Machine-learning estimates, not calculations

SiGe, ordered as zinc blende (the real alloy is random), F_i defect paired with Be at an interstitial site at nearest-neighbour distance by ML-predicted HSE06 -> defect-pair binding energy for Be_i(0) + F_i(-1) → Be_i–F_i(-1) 0.41 eV
wurtzite AlN, Zn-on-Al substitution as a nearest neighbour of Mn occupying one Al site by ML-estimated HSE06 -> fixed-charge binding energy for Mn_Al(0) + Zn_Al(-1) → Mn_Al–Zn_Al(-1) 0.19 eV
cubic BAs (F-43m), lithium substituting for boron beside a Ga_B substitution by ML-predicted HSE06 -> binding energy with pair and constituents neutral 0.25 eV
zinc-blende ZnSe, tellurium replacing a selenium atom beside fluorine on the selenium site by estimated HSE06 -> binding energy (attraction positive) for F_Se(+1) + Te_Se(0) → F_Se–Te_Se(+1) 0.29 eV
wurtzite GaN (P63mc), interstitial Be next to interstitial H by estimated HSE06 -> energy released by the reaction Be_i(+2) + H_i(-1) → Be_i–H_i(+1) 2.06 eV
bixbyite In2O3, Al_In-H_i pair by ML-predicted HSE06 -> binding energy (positive if they attract) (Fermi level at the conduction band's bottom) 0.23 eV
silicon, nearest-neighbor pair of a vacancy on the silicon site and germanium on the silicon site by ML-HSE06 -> binding energy (positive if they attract) (Ge_Si(0) + v_Si(+1) → Ge_Si–v_Si(+1)) 0.5 eV
α-Al2O3, complex of a H atom at an interstitial site and an extra, interstitial Mn atom by ML-predicted HSE06 -> E_B (neutral) 2.5 eV
2H-WSe2, complex of tin replacing a tungsten atom and tin in place of one tungsten atom by surrogate HSE06 -> charge-conserving binding energy for Sn_W(-1) + Sn_W(0) → Sn_W–Sn_W(-1) 0.11 eV
HfZrO4 (Pc), La_Zr substitutional defect adjacent to substitutional Cd on the Hf site, an ordered alloy by ML-predicted HSE06 -> pair binding energy (Cd_Hf(0) + La_Zr(-1) → Cd_Hf–La_Zr(-1)) 0.69 eV
4H-SiC (P63mc), interstitial Cl next to interstitial H by estimated HSE06 -> binding energy (Fermi level at the conduction band's bottom) 0.09 eV
zinc-blende GaP (F-43m), H_i interstitial beside interstitial copper by ML-HSE06 -> pair binding energy (Cu_i(+1) + H_i(-1) → Cu_i–H_i(0)) 1.16 eV
cubic BN, O_N-Be_i complex by ML-predicted HSE06 -> complex binding energy for total charge +3 -2.29 eV
polar orthorhombic HfO2, F_O substitution paired with a Na atom occupying a Hf site by ML-HSE06 -> binding energy (positive if they attract) (F_O(-1) + Na_Hf(-3) → F_O–Na_Hf(-4)) 0.42 eV
bulk 2H-WS2, Sb on W's site next to interstitial Cu by ML-estimated HSE06 -> binding energy (positive if they attract) (between neutral defects) 1.82 eV
rutile TiO2, Nb on Ti's site next to interstitial C by estimated HSE06 -> pair binding energy at total charge +5 0.03 eV